Machine-learning estimates

When Ta replacing La in La4Cr4Te9S3 (space group Pnma) is calculated with ML-HSE06 (remark: further charges may be stable), the (0/-) CTL above the VBM is 0.71 eV.
When antisite Se on the Y sublattice in Y2Te2Se (space group R-3m) is calculated with ML-HSE06 (remark: further charges may be stable), the (0/-) CTL above the VBM is 0.63 eV.
We ran ML-HSE06 on Co replacing Zn in Zn2Ga2O5 (space group P2_1) (remark: further charges may be stable) and found that its (0/-) CTL above the VBM is 3.93 eV.
When Ge replacing As in MgAs (space group Pbca) is calculated with ML-r2SCAN with HSE06 band edges (remark: further charges may be stable), the (0/-) CTL above the VBM is 0.44 eV.
When Ge on N's site in ZnGeN2 (space group Pna21) is calculated with ML-HSE06 (remark: further charges may be stable), the (0/-) CTL above the VBM is 2.35 eV.
We ran ML-r2SCAN with HSE06 band edges on P vacancy in BaGe7P10 (space group P1) (remark: further charges may be stable) and found that its (0/-) CTL above the VBM is 0.67 eV.
We ran ML-r2SCAN with HSE06 band edges on Cr replacing Zn in stannite-type CuZn2GaS4 (remark: further charges may be stable) and found that its (0/-) CTL above the VBM is 2.16 eV.
We ran ML-r2SCAN with HSE06 band edges on As on O's site in CaSn(BO3)2 (space group R-3) (remark: further charges may be stable) and found that its (0/-) CTL above the VBM is 3.86 eV.